{"compound": "Cd(0001) on LaInO3(100) (orthorhombic perovskite structure)", "method": "ML-r2SCAN+rVV10", "remark": "this method failed a lab check", "work of separation [J/m²]": 0.80}
{"compound": "Sr2CrMo18S24", "space_group": "P4/m, no. 83", "system": "(111) slab", "method": "ML-DFT-r2SCAN", "work function [eV]": 4.84}